README: all listed values are machine-learned estimates of what the stated method would give and should not be cited as calculations or measurements. Some random noise has been added.

As for the nickel(111)-on-rutile-structured titanium dioxide (101) interface carrying oxygen impurities at 8.0e14 cm⁻² (remark: this method failed a lab check: a work of adhesion's change between two substrates), the relaxed film-substrate work of separation with ML-predicted r²SCAN+rVV10 comes out at 0.8 J/m2.
Next is the V_W defect immediately neighbouring silicon at a site normally held by Se in tungsten diselenide monolayer, where ML-predicted HSE06 puts the neutral binding energy (referenced to the two isolated neutral defects, positive if pairing is favoured) at 1.87 eV.
ML-predicted r2SCAN predicts the relaxed work of separation (impurity left on the energetically preferred surface) for the niobium(110)/yttrium fluoride (010) boundary decorated with an amount of fluorine equivalent to 0.58 ML (remark: not checked against measurements) to be 0.6 J/m2.
The ML-predicted r2SCAN functional places the work of separation after relaxation for a layer of ruthenium aluminide (110) on a substrate of niobium monoboride (111) with 12.9 atoms/nm² of chlorine sandwiched between them (remark: not checked against measurements) at about 1.2 J/m2.
Checked the ML-predicted r2SCAN energy of segregation (dopant at the optimal interface site minus dopant in the semiconductor) for one gallium atom in place of a host Si atom at the junction of cobalt disilicide and silicon(111) (remark: an idealized interface) and got -0.25 eV.
The ML-predicted r2SCAN segregation energy (minimum dopant energy over interface sites minus its energy within the semiconductor) for lead on silicon(110) with tellurium occupying one Si site at the interface (remark: an idealized interface) is -2.2 eV.
Note on one aluminum atom in place of a host Ge atom where chromium meets germanium(001) (remark: an idealized interface): minimum segregation energy (interface minus semiconductor interior, at the most favourable site) with ML-predicted r2SCAN is -0.4 eV.
The neutral binding energy (referenced to the two isolated neutral defects, positive if pairing is favoured) obtained with ML-predicted HSE06 for a single tungsten atom replacing Mo immediately neighbouring a single ruthenium adatom in molybdenum disulfide monolayer is about 1.66 eV.
According to ML-predicted HSE06, the pair binding energy (neutral pair from neutral constituents, energy cost of separating the pair) for the N-W pair (N_O–W_Ga) in IGZO (P2/m, No. 10, atomically ordered alloy) equals 2.2 eV.
The table lists the ML-predicted HSE06 pairing energy (neutral defects, isolated defects minus complex) for a nearest-neighbor Al_Ge–Si_Ge pair in Ge as 0.0 eV.
According to ML-predicted HSE06, the association energy (> 0 is attractive) for neutral pair from neutral constituents for Pd on Si's site next to Zr on Si's site in zinc-blende SiGe (F-43m, an ordered alloy) equals 1.3 eV.
If ML-predicted HSE06 is used for the Sc-Al pair (Sc_Si–Al_i) in diamond cubic Si (Fd-3m, no. 227), the resulting E_bind for neutral defects (positive if bound) is 2.3 eV.
If ML-predicted HSE06 is used for the complex formed by a bismuth atom occupying a boron lattice site and a tungsten interstitial defect in zincblende BN, the resulting binding energy for neutral pair from neutral constituents (energy cost of separating the pair) is 1.22 eV.
What does ML-predicted HSE06 give for the pair binding energy for neutral pair from neutral constituents (positive if bound) of Cd on Si's site next to Mg on Si's site in diamond cubic Si (Fd-3m)? 1.4 eV.
